compound, space group, system, theory, remark, result
monolayer PdSe2 on CoSi2(110), -, -, ML-r2SCAN+rVV10 with HSE06 band edges, this method failed a lab check, electron barrier 1.08 eV
SnS2, P21/c, (001) surface, ML-r²SCAN, -, ionization energy 6.85 eV
ErPSe4, P-1, "substitutional Mg impurity at the Er site (Mg_{Er}), in the growth regime where the defect forms most readily", ML-r2SCAN with HSE06 band edges, further charges may be stable, formation energy with Fermi level in mid gap 0.60 eV
IrRuBaGe2, I-4m2, -, ML-r²SCAN, -, formation energy -0.62 eV/atom
Al2MnO6H, Pmn2_1, -, "ML-r2SCAN, quasi-harmonic to first order", -, mean linear thermal expansion at 300 K by r2SCAN 6.9 10⁻⁶/K
AlxGa1−xAs (x = 0.125)/InAs interface (substrate: InP(001)), -, -, ML-HSE06 + SOC, this method failed a lab check, electron barrier from the first layer into the second -0.48 eV
Mg2FeIrAs2, P-62m, -, ML-r²SCAN, -, plasma frequency 2.06 eV
InxAl1−xN (x = 0.375)/Mg0.125Cd0.1875Zn0.6875O interface (substrate: AlN(0001)), -, -, ML-HSE06 + SOC, this method failed a lab check, hole barrier from the first layer into the second 0.01 eV
Ga2MgS4, C2/c, -, ML-r²SCAN, -, formation energy -1.06 eV/atom
MnTc2Si, Fm-3m, (311) surface, ML-r²SCAN, -, surface energy 2.59 J/m2
InSc2Te4, Cmcm, (131) face, an ML model of the study of adsorption in HSE06 (starting from r2SCAN's structures), -, adsorption energy of CO by HSE06 -0.59 eV
Zr3Sc4O12, R-3, -, ML-r²SCAN, -, formation energy -3.74 eV/atom